Estimates, from a fitted model

# ML-estimated bandgap [eV]; ML-estimated ε_∞; ML-estimated Debye temperature θ_D [K]; ML-estimated highest phonon frequency [cm^-1]
ZnW0.82Mo0.18S4 (P2/c, No. 13): 1.8 6.7 211 494
As0.1P0.9: 0.39 10 303 490
SrTb2NiO5: 2.4 4.2 381 754
BaReS4: 1.6 5.9 179 483
SnZr0.29Ti0.71Se3: 0.68 14 199 286
Ca2CoO4 (P21/c): 1.1 5.3 468 693
Al0.95Ga0.05As0.52Sb0.48: 1.6 9 334 375
K2NbAg0.7Cu0.3S4: 2.6 4.3 194 462
Na1.94Rb0.06FeO4: 1.6 3.3 337 855
Ba1.4999Eu0.2241H2.447Cl: 2.3 3.9 236 1023
Sn2SbSe0.2I3O1.8: 1.7 7.2 140 597
Sr5As3: 0.79 9 229 184
indium arsenate (Pnma, No. 62): 4.1 3.2 390 962
Pr6Zr5S19: 1.6 8 306 375
Na2Mg2Ga4Ge2Se13: 2.7 5.6 210 346
H6K5Mo8O32V: 2.9 3.3 286 1785
Tl4HgSe3: 0.77 12 105 172
BaIr0.96Rh0.04O3: 0.19 11 303 631
Mo1.31W0.69Se4: 1.5 13 247 348
Cu2Sn3(SbS5)2: 1.1 10 249 347
K3InP2: 1.4 5.8 225 285
LaZn1.5Ba1.5As3 (Pnma): 0.50 12 251 224
Ba2SrLaGd3Te9: 1.3 8.0 175 175
Rb2Ho1.6Gd2.4Cu4S9: 1.9 6.2 263 323